(0001)-oriented Cr<sub>2</sub>IrC surface (P6<sub>3</sub>/mmc, No. 194) | an ML model of the study of adsorption in HSE06 (starting from r²SCAN's structures) | hydrogen adsorption energy calculated with the HSE06 hybrid functional -0.96 eV
GeGa (P4/nmm, No. 129) | ML-DFT-PBEsol | heat of formation 0.10 eV/atom
V(110) on PbWO4(101) (scheelite structure) | ML-r²SCAN+rVV10 (remark: this method failed a lab check) | work of separation 1.87 J/m2
(001)-oriented MgRuAs surface (P4/nmm, No. 129) | ML-RPBE | adsorption energy of atomic hydrogen at the GGA-RPBE level 0.16 eV
amorphous As79Ti21 oxynitride with 17% N | ML-DFT-r2SCAN (remark: a learned potential made the glass) | predicted energy gap including band tails 2.20 eV
tin(IV) sulfide (SnS<sub>2</sub>) (P4<sub>2</sub>/mnm, No. 136), neutral vacancy on the Sn sublattice (V<sub>Sn</sub>), tin-rich environment | ML-DFT-r2SCAN | ΔE<sub>f</sub> 4.16 eV
In4SbSe3 (I4/mmm), (100) surface | ML-RPBE | adsorption energy of atomic nitrogen at the GGA-RPBE level 1.86 eV
amorphous Hf52Zr30Si11Al7 oxide | ML-r²SCAN with HSE06's shift (remark: a learned potential made the glass; this method failed a lab check) | predicted Tauc-plot optical bandgap 5.38 eV